Machine-learning estimates, not calculations

estimated r2SCAN+rVV10 gives niobium(110) on a fluorite-type nickel disilicide (110) substrate (remark: this method has passed no lab check, and failed one on pairs that react) a work of separation of 3.87 J/m². estimated r2SCAN+rVV10 gives the Ta2GaC(0001)/niobium-tin(110) interface a work of separation of 4.6 J/m². estimated r2SCAN+rVV10 gives P6/mmm TaB2(10-12) on C2/m In2Si2O7(010) (remark: this method failed a lab check: work of separation) a work of separation of 2.98 J/m². estimated r2SCAN+rVV10 predicts that the Ti2GaN(0001)/CoGa3(111) interface has a work of separation of 4.05 J/m². estimated r2SCAN+rVV10 gives the Ag3Sn(100)/SrGeTeO6(0001) interface (remark: this method failed a lab check: work of separation) a work of separation of 0.59 J/m². estimated r2SCAN+rVV10 predicts that Im-3m Li(110) on I4/mmm NbPd3(101) has a work of separation of 2.72 J/m². estimated r2SCAN+rVV10 gives nickel(111) on a scheelite-type YLF(101) substrate (remark: this method failed a lab check: a work of adhesion's change between two substrates) a work of separation of 0.54 J/m². estimated r2SCAN+rVV10 predicts that the CoPt(101)/terbium monotelluride (100) interface has a work of separation of 2.28 J/m². estimated r2SCAN+rVV10 gives the zinc(0001)/lithium peroxide (10-12) interface (remark: this method failed a lab check: work of separation) a work of separation of 1.36 J/m². estimated r2SCAN+rVV10 gives Fm-3m LaH2(111) on P-3m1 Ba5Ta4O15(0001) (remark: this method failed a lab check: work of separation) a work of separation of 0.67 J/m². estimated r2SCAN+rVV10 gives the V3Ge(110)/Ta4N5(001) interface a work of separation of 4.19 J/m². estimated r2SCAN+rVV10 predicts that P4132 Mo3Al2C(100) on P2/c InNbO4(11-1) (remark: this method failed a lab check: work of separation) has a work of separation of 2.17 J/m². estimated r2SCAN+rVV10 predicts that the MnIr(112)/niobium arsenide (103) interface has a work of separation of 2.99 J/m². estimated r2SCAN+rVV10 predicts that the Nb3Au(110)/yttrium antimonide (100) interface has a work of separation of 2.23 J/m². estimated r2SCAN+rVV10 gives the K2PtS2(011)/germanium(100) interface a work of separation of 0.45 J/m². estimated r2SCAN+rVV10 gives the indium(101)/rubidium hexachlorostannate (111) interface (remark: this method failed a lab check: work of separation) a work of separation of 0.22 J/m². estimated r2SCAN+rVV10 predicts that the Hf5Si3(10-11)/α-W(111) interface has a work of separation of 4.48 J/m². estimated r2SCAN+rVV10 gives the zirconium digermanide (010)/holmium arsenide (100) interface a work of separation of 1.58 J/m². estimated r2SCAN+rVV10 gives the palladium(100)/strontium orthotitanate (001) interface (remark: this method failed a lab check: work of separation) a work of separation of 1.27 J/m². estimated r2SCAN+rVV10 predicts that the monoclinic alumina(100)/lead sesquioxide (10-1) interface has a work of separation of 0.96 J/m². estimated r2SCAN+rVV10 predicts that the dihafnium sulfide (0001)/tetragonal molybdenum dioxide (101) interface has a work of separation of 4.24 J/m². estimated r2SCAN+rVV10 gives I4/mcm Hf2Ge(101) on P4/mbm YB4(110) a work of separation of 3.54 J/m². estimated r2SCAN+rVV10 predicts that calcium(001) on a C49-type hafnium disilicide (101) substrate (remark: this method has passed no lab check, and failed one on pairs that react) has a work of separation of 1.85 J/m². estimated r2SCAN+rVV10 predicts that P4/mbm YB4(100) on Pnnm Ti2Se(010) has a work of separation of 2.29 J/m². estimated r2SCAN+rVV10 gives the Rb2Se3(010)/silicon disulfide (010) interface a work of separation of 0.23 J/m². estimated r2SCAN+rVV10 predicts that cerium(001) on a tantalum nitride (110) (rock salt type) substrate (remark: this method has passed no lab check, and failed one on pairs that react) has a work of separation of 3.75 J/m². estimated r2SCAN+rVV10 predicts that Tl(0001) on O-ended PtCoO2(01−11) (delafossite structure) (remark: this method has passed no lab check, and failed one on pairs that react) has a work of separation of 1.64 J/m². estimated r2SCAN+rVV10 predicts that P2/c InNbO4(110) on F-43m TiNiSn(110) has a work of separation of 1.81 J/m². estimated r2SCAN+rVV10 predicts that the cobalt digermanide (201)/CoGa(110) interface has a work of separation of 3.1 J/m². estimated r2SCAN+rVV10 gives Cmcm BaPd(010) on P63/mmc Mo2GaC(10-10) a work of separation of 1.18 J/m². estimated r2SCAN+rVV10 gives the dicobalt silicide (001)/niobium phosphide (103) interface a work of separation of 3.31 J/m². estimated r2SCAN+rVV10 gives Pnnm PtGe2(101) on R-3m NaScO2(10-14) (remark: this method failed a lab check: work of separation) a work of separation of 0.89 J/m².